Read every value below as a machine-learned estimate of what the stated method would give, not as a calculation or measurement. Some random noise has been added.

If estimated r2SCAN is used for Ag(001) on ZnO(10$\bar{1}$0) (wurtzite type) with 5.0e14 N atoms per square centimetre between them (remark: not checked against measurements), the resulting relaxed work of separation (cost per unit area of detaching the film, with the impurity on the more favourable face) is 0.1 J/m2.
The estimated HSE06 result for the association energy (positive means attraction) for neutral pair from neutral constituents of an interstitial ruthenium atom next to an interstitial tungsten atom in rhombohedral LaAlO3 (R-3c, No. 167) is about 1.2 eV.
Our estimated r2SCAN+rVV10 estimate of the relaxed separation work (lower of the values for leaving the impurity on the film or on the substrate) for an interface holding an amount of F equivalent to 0.79 ML between Pd(111) and Si$_3$N$_4$(10$\bar{1}$0) (β-silicon nitride structure) (remark: this method failed its lab check) is about 1.09 J/m2.
Estimated binding energy (positive if they attract) (between neutral defects) for the Na-S pair (NaSi–SSi) in Si (silicon) (estimated HSE06): 2.9 eV.
The short answer is that the estimated HSE06 E_b (neutral pair from neutral constituents, energy cost of separating the pair) for substitutional zinc paired with substitutional boron in diamond (C) is about 1.6 eV.
